At 300 K, Ti<sub>2</sub>NaTl(CN)<sub>6</sub> has an ML-estimated surface electron affinity of 4.3 eV. At 300 K, AgCl<sub>9</sub>Cr<sub>3</sub>I has an ML-estimated surface electron affinity of 4.5 eV.